Rough figures, taken from calculations and perturbed at random

Crystal & Symmetry & Case & Functional & Remark & Result \\
\hline
α-Al2O3 & - & Hf_Al-Zn_Al complex & approximate HSE06 & - & position of the +1/0 level above the VBM 0.41 eV \\
4H-SiC & P63mc & Mg on Si's site next to Sc on Si's site & approximate HSE06 & - & (0/-1) level measured from the valence band maximum 0.97 eV \\
hafnon (HfSiO4) & - & nearest-neighbor pair of a silicon vacancy and an oxygen vacancy & approximate HSE06 & the host may rearrange around v_O–v_Si(-4); v_O–v_Si(-4) may not be converged; v_O–v_Si can rearrange into a lower defect & energy of the -3/-4 transition above the valence band top 6.75 eV \\
zinc-blende SiGe & - & phosphorus substituting for silicon paired with a vacant germanium site, an ordered alloy & approximate HSE06 & P_Si–v_Ge(+1) can rearrange into a lower defect; P_Si–v_Ge(0) can rearrange into a lower defect; at or just beyond a band edge in HSE06 & (+1/0) level measured from the valence band maximum -0.17 eV \\